Surrogate-model predictions

{"formula": "monoclinic HfO2", "case": "nearest-neighbour pair of substitutional Ti on the Hf site and one Ag atom in place of a host Hf atom", "xc": "estimated HSE06", "complex binding energy for total charge -2 [eV]": 0.41}